# Learned estimates of DFT results for materials that may not exist

At the ML-r²SCAN level, Ra2NbCuAsO8 in P-1, triclinic shows an estimated band gap of 1.49 eV.